Output of a DFT surrogate for known or invented materials (not calculations)

We ran ML-r2SCAN+rVV10 with HSE06 band edges on Ti on Nb's site in K3NbSe4 (space group Pnma) (in the growth that favours it most) (remark: further charges may be stable) and found that its ΔHf (EF = E_VBM + Eg/2) is -0.1 eV.

When Pb4Se2SO (space group R3) is calculated with ML-HSE, the heat of formation is -0.6 eV atom⁻¹.

When Sr6YSc(BO3)6 (space group P-42m, No. 111) is calculated with ML-HSE, the high-frequency dielectric constant ε∞ is 3.0.

When glassy Nb0.91Sr0.05Mg0.04O2.365 is calculated with ML-r2SCAN+rVV10 (remark: a learned potential made the glass), the ρ is 4.2 g cm⁻³.

When the (110) Na2Ga2Te3S surface (space group C2, No. 5) is calculated with ML-r2SCAN+rVV10, the E_surf is 0.4 J/m2.

When the (100) surface of sodium lithium arsenide (Na2LiAs) (space group Cmcm, No. 63) is calculated with ML-r²SCAN, the oxygen adsorption energy calculated with the r²SCAN functional is -0.1 eV.

When monolayer MoSi2N4 on PtTe is calculated with ML-r2SCAN+rVV10, the unrelaxed W_sep is 0.3 J/m2.

When F(O) in Ca2Ti4O9F2 (space group Cm, No. 8) is calculated with ML-DD-RSH-CAM (remark: further charges may be stable), the (1+/0) CTL above the VBM is 4.5 eV.

When Rb3KS4 (space group Immm) is calculated with ML-r2SCAN+rVV10, the compression modulus is 19 GPa.

We ran ML-HSE06+SOC on an Al0.8125In0.1875As/AlAs heterostructure on InP(110) (remark: this method failed a lab check) and found that its conduction band offset ΔEc (positive if lower in In0.1875Al0.8125As) is -0.1 eV.

We ran ML-r2SCAN+rVV10 on barium zinc selenide (BaZnSe2) (space group Pmn2_1, No. 31) and found that its directionally averaged lattice thermal conductivity κl at 300 K for a monoisotopic composition (Peierls–Boltzmann equation, r2SCAN) is 1.3 W/m·K.

When In2SbTe (space group R3m, No. 160) is calculated with ML-r2SCAN+rVV10, the heat of formation is -0.2 eV atom⁻¹.

When F2MoSi2 (space group Immm, No. 71) is calculated with ML-r²SCAN, the heat of formation is -1.4 eV atom⁻¹.

We ran ML-r2SCAN+U, with HSE06's ε∞ on calcium vanadium oxide (Ca2VO4) (space group I4/mmm, No. 139) and found that its static εr is 47.

We ran ML-HSE on the (111) surface of BaY2MgO5 (space group Pnma) (from the bulk band edges) and found that its ionization potential (IP) is 5.5 eV.

When the (101) surface of cesium dysprosium yttrium selenide (CsDyY2Se5) (space group Pnma, No. 62) is calculated with ML-r2SCAN+rVV10, the E_surf is 0.6 J/m2.

When Sn(C) in H20C20SN4O6 (space group P2_1/c, No. 14) is calculated with ML-HSE (remark: further charges may be stable), the (1+/0) CTL above the VBM is 0.8 eV.

When PbRuBr6 (space group C2/c) is calculated with ML-r²SCAN, the electronic part of the relative permittivity at the r²SCAN level is 6.7.

When the (001) surface of potassium indium bromide (K5In4Br9) (space group I4/mmm, No. 139) is calculated with ML-r²SCAN, the ionization potential (IP) is 5.0 eV.

We ran ML-r²SCAN on neutral Va(Ag) in rubidium silver phosphide (Rb5AgP2) (space group R-3m, No. 166) (Ag-rich conditions) and found that its defect formation enthalpy ΔHf is 1.5 eV.

We ran ML-r2SCAN on a learned potential's paths on diffusion of interstitial Pd in intermetallic Co3Pd12Zn (space group P4/mmm, No. 123) (path: the easiest) and found that its E_mig is 0.3 eV.

We ran ML-r²SCAN on double perovskite Sr2CuWO6 (remark: without LO-TO splitting) and found that its highest phonon wavenumber at q = 0 (without LO–TO splitting) is 841 cm^-1.

We ran ML-r²SCAN on the CdTe (001)–NbSi2 interface and found that its interface energy per unit area is 1.5 J/m2.

We ran ML-r2SCAN with hybrid band edges on the a-Ga0.6Hf0.4O1.24N0.31/4H-SiC interface (remark: a learned potential made the glass; this method failed a lab check) and found that its conduction band offset ΔEc (positive if lower in 4H-SiC) is -0.2 eV.